Cs$_2$SrCeO$_4$ in P2/m, #10 / ML-DD-r2SCANH with spin-orbit coupling / predicted band gap 4.63 eV
Ba$_3$As$_{14}$(001) (P2$_1$/c)/LiGa(110) (Fd$\bar{3}$m) junction / ML-r2SCAN+rVV10 (remark: this method failed a lab check) / ideal work of separation 0.89 J/m²
SrPt2SnSi in P4/nmm, (104) surface / ML-r2SCAN / workfunction 3.78 eV
NaPbClF$_2$ in Cmcm, #63 / ML-r2SCAN0 (remark: without LO-TO splitting) / ω$_{max}$(Γ) 367 cm⁻¹
amorphous Ta52Ga31Hf17 oxide / ML-r2SCAN+rVV10 (remark: a learned potential made the glass) / formation energy -2.88 eV atom⁻¹
a-Ge$_4$Sb$_{44}$Te$_{52}$ / ML-r2SCAN+rVV10 (remark: a learned potential made the glass) / Young's modulus 21.6 GPa
La$_{0.5}$Y$_{0.5}$Al$_{0.5}$Ga$_{0.5}$O$_3$/PbTiO$_3$ heterojunction on Ba$_{0.5}$Ca$_{0.5}$Hf$_{0.5}$Ti$_{0.5}$O$_3$(001) / an ML model of a dielectric-dependent hybrid + SOC (remark: this method failed a lab check) / CBO (PbTiO$_3$ − La$_{0.5}$Y$_{0.5}$Al$_{0.5}$Ga$_{0.5}$O$_3$) -2.90 eV
La$_8$Dy$_2$Cu$_3$Ag$_3$O$_{24}$ in Im$\bar{3}$, #204, (310) face / ML-RPBE / Cl adsorption energy (RPBE) -0.45 eV
BaO-terminated BaTiO$_3$(001) (cubic perovskite structure)–V(110) interface / ML-r2SCAN+rVV10 with HSE06 band edges / φ$_{Bn}$ -0.06 eV
diamond(100) covered by MgEr / ML-r2SCAN with HSE06 band edges (remark: this method failed a lab check; 4f levels left out) / φ$_{Bn}$ 4.41 eV
a-(ZrO$_2$)$_{0.506}$(SnO$_2$)$_{0.345}$(Ga$_2$O$_3$)$_{0.149}$ / ML-r2SCAN (remark: a learned potential made the glass) / static k value 17.0
K$_2$HgO$_2$(001) (I4/mmm)/C(100) (Fd$\bar{3}$m) / ML-r2SCAN+rVV10 with HSE06 band edges / VBO (K$_2$HgO$_2$ − C) 1.23 eV